{"compound": "a-Sr₀.₆Zr₀.₄O₁.₀₂N₀.₂₅ on 4H-SiC", "method": "ML-r2SCAN with hybrid band edges", "remark": "a learned potential made the glass; this method failed a lab check", "CBO (Sr₀.₆Zr₀.₄O₁.₀₂N₀.₂₅ relative to 4H-SiC) [eV]": -0.08}
{"compound": "ZrFe4C4", "space_group": "P-3m1", "method": "ML-r²SCAN", "incompressibility [GPa]": 208}
{"compound": "P6₄22 TaSi₂(10-10)/R-3m KSmS₂(10-14) interface, lattice match 2", "method": "ML-r2SCAN+rVV10 with HSE06 band edges", "remark": "this method failed a lab check; 4f levels left out", "electron injection barrier [eV]": 0.70}
{"compound": "CuMg2AlTe4", "space_group": "I-42m", "system": "temperature: 300", "method": "ML-r²SCAN", "isotopically pure average lattice thermal conductivity at 300 K (r2SCAN, BTE) [W m⁻¹ K⁻¹]": 7.1}